Surrogate-model predictions

According to ML-estimated r2SCAN+rVV10, Tc(0001) with a ZrSi$_2$(010) overlayer has a work per unit area to separate the interface into two free surfaces of 4.9 J/m2. At the ML-estimated r2SCAN+rVV10 level, Ba$_3$MgNb$_2$O$_9$(01$\bar{1}$1) with a hexagonal NbN(10$\bar{1}$0) overlayer (remark: this method failed a lab check: work of separation) shows a work per unit area to separate the interface into two free surfaces of 1.8 J/m2. At the ML-estimated r2SCAN+rVV10 level, Pca21 Bi2MoO6(110) on Cmcm KCuO2(010) shows a work per unit area to separate the interface into two free surfaces of 0.6 J/m2. At the ML-estimated r2SCAN+rVV10 level, Mo$_3$B$_2$(201) with a β-Co(110) overlayer shows a work per unit area to separate the interface into two free surfaces of 4.7 J/m2. According to ML-estimated r2SCAN+rVV10, rhombohedral LaAlO$_3$(10$\bar{1}$4) with a LaRh$_2$(110) overlayer (remark: this method failed a lab check: work of separation) has a work per unit area to separate the interface into two free surfaces of 1.8 J/m2. According to ML-estimated r2SCAN+rVV10, GeF$_2$(101) with a Cu(111) overlayer (remark: this method failed a lab check: work of separation) has a work per unit area to separate the interface into two free surfaces of 0.8 J/m2. At the ML-estimated r2SCAN+rVV10 level, the Pd(111)/LiF(110) interface (remark: this method failed a lab check: a work of adhesion's change between two substrates) shows a reversible work per unit area to separate the interface into two free surfaces of 0.7 J/m2. At the ML-estimated r2SCAN+rVV10 level, KErS$_2$(0001) with a TiSe$_2$(0001) overlayer (remark: this method failed a lab check: work of separation) shows a work per unit area to separate the interface into two free surfaces of 0.3 J/m2. At the ML-estimated r2SCAN+rVV10 level, RbErS$_2$(0001) with an Ag(100) overlayer (remark: this method failed a lab check: work of separation) shows a work per unit area to separate the interface into two free surfaces of 0.3 J/m2. According to ML-estimated r2SCAN+rVV10, SrHg(111) with a Pt(100) overlayer has a work per unit area to separate the interface into two free surfaces of 3.1 J/m2. According to ML-estimated r2SCAN+rVV10, Fm-3m BaF2(111) on Cmcm AgCuS(001) has a work per unit area to separate the interface into two free surfaces of 0.6 J/m2. At the ML-estimated r2SCAN+rVV10 level, AlGaN$_2$(010) [wurtzite (10-10)] with a Ta$_2$N(0001) overlayer (remark: this method failed a lab check: work of separation) shows a work per unit area to separate the interface into two free surfaces of 4.2 J/m2.